P4/mmm TiAlN2(001) [rock salt (100)] on Fm-3m SrO(100) by ML-r2SCAN+rVV10 (remark: this method failed a lab check) -> ideal work of separation 0.95 J/m^2
TbAl$_2$C$_2$ (P$\bar{3}$m1) by ML-DFT-r2SCAN -> shear modulus 128 GPa
a-As$_{11}$Se$_{56}$Si$_{33}$ by ML-r2SCAN+rVV10 (remark: a learned potential made the glass) -> density 3.37 g/cm^3
ZnO/Ga$_{0.875}$In$_{0.125}$N interface, (0001) orientation, at the in-plane lattice constant of GaN by ML-HSE06 + spin-orbit coupling (remark: this method failed a lab check) -> conduction band discontinuity ΔE$_c$ (positive if higher in In$_{0.125}$Ga$_{0.875}$N) 0.00 eV
cubic Si(100)/zircon-type CaCrO$_4$(110) heterointerface by ML-r2SCAN+rVV10 with HSE06 band edges -> valence band discontinuity ΔE$_v$ (positive if higher in Si) 2.92 eV
Hf$_2$Sb$_2$H (C2/m) by ML-DFT-r2SCAN -> E$_f$ -0.56 eV per atom
a-Zr$_{0.46}$Al$_{0.31}$Hf$_{0.23}$O$_{1.845}$ by ML-r2SCAN with HSE06's shift (remark: a learned potential made the glass; this method failed a lab check) -> estimated Tauc-plot optical bandgap 5.31 eV
Ca$_3$Pd$_4$Si$_4$N$_3$(001) slab (I4/mmm) by ML-BEEF-vdW, on RPBE's structures -> H adsorption energy (BEEF-vdW) -0.11 eV
ZnGeF$_6$ (R$\bar{3}$) by ML-DFT-r2SCAN -> effective mass of a hole (m*$_h$) 4.2 m_e
SrTi$_{0.75}$Zr$_{0.25}$O$_3$/K$_{0.5}$Na$_{0.5}$Ta$_{0.75}$Nb$_{0.25}$O$_3$ interface, (001) orientation, at the in-plane lattice constant of SrTiO$_3$ by an ML model of a dielectric-dependent hybrid + spin-orbit coupling (remark: this method failed a lab check) -> valence band discontinuity ΔE$_v$ (positive if higher in SrZr$_{0.25}$Ti$_{0.75}$O$_3$) 0.18 eV
CsFeSe$_2$ (C2/c) by ML-r2SCAN and HSE06 -> optical dielectric constant 4.83
V$_2$OCl$_4$ (C2/m) by ML-DFT-HSE06 -> estimated bandgap energy 2.67 eV